# Predictions of a model fitted to DFT

When Cs1 Rb1 Se1 (Pnma, #62) is calculated with ML-r²SCAN, the shear elastic modulus is 6.5 GPa. We ran ML-r2SCAN+rVV10 on Li1 Mg1 O6 Ti1 W1 (R3, #146) and found that its shear elastic modulus is 96 GPa. When TbPdMg4 (P-6m2) is calculated with ML-r²SCAN, the shear elastic modulus is 25.4 GPa. When CuIn3As2Se2 (P-4m2) is calculated with ML-r2SCAN+D4, the shear elastic modulus is 25.0 GPa. When FRh2Ge2 (I4/mmm) is calculated with ML-r²SCAN, the shear elastic modulus is 40.2 GPa. When S1 Sc4 Se4 (I4/m, #87) is calculated with ML-r²SCAN, the shear elastic modulus is 47.5 GPa. When Ag2 Rh1 (P6/mmm, #191) is calculated with ML-r2SCAN+rVV10, the shear elastic modulus is 53 GPa. When Ge3 Li5 O15 Si2 (Im-3, #204) is calculated with ML-r2SCAN+U, the shear elastic modulus is 65 GPa. We ran ML-r²SCAN on M-dysprosium niobate and found that its shear elastic modulus is 67 GPa. We ran ML-r²SCAN on Ag2 Al2 Cu6 Pt1 Zn4 (P4mm, #99) and found that its shear elastic modulus is 38.8 GPa. When Ca6Ag5Sn (I212121) is calculated with ML-r²SCAN, the shear elastic modulus is 17.8 GPa. When Hf1 N2 Ni1 (I-42d, #122) is calculated with ML-r²SCAN, the shear elastic modulus is 43.1 GPa. When Cu2 Ru1 Ti1 U8 (Pmmm, #47) is calculated with ML-LDA, the shear elastic modulus is 79 GPa. We ran ML-r²SCAN on Ba1 Na1 Nb2 O6 (P4/mmm, #123) and found that its shear elastic modulus is 109 GPa. We ran ML-r²SCAN on Mo36 Rh19 (Cm, #8) and found that its shear elastic modulus is 122 GPa. When Gd2TiVO6 (P2/c) is calculated with ML-r²SCAN, the shear elastic modulus is 81 GPa. We ran ML-r²SCAN on Ga1 La3 N4 (Pnnm, #58) and found that its shear elastic modulus is 55 GPa. We ran ML-r²SCAN on Sc5W4Mo (P4/mmm) and found that its shear elastic modulus is 38.9 GPa. When Al4 Li2 Pd1 Se21 Y2 (R3m, #160) is calculated with ML-r²SCAN, the shear elastic modulus is 16.4 GPa. We ran ML-r²SCAN on Sc4MnP3Se3 (P-62m) and found that its shear elastic modulus is 47.6 GPa. We ran ML-r²SCAN on Pu1 S6 Sc2 Tl3 (C2/m, #12) and found that its shear elastic modulus is 27.1 GPa. We ran ML-r2SCAN+rVV10 on Bi2 Cu1 In1 O6 (P1, #1) and found that its shear elastic modulus is 39.1 GPa. When Ba1 F2 Mn1 O4 P1 (P2_1/c, #14) is calculated with ML-r2SCAN+U, the shear elastic modulus is 35.0 GPa. We ran ML-r²SCAN on As2 Mo1 S1 (P-1, #2) and found that its shear elastic modulus is 43.5 GPa.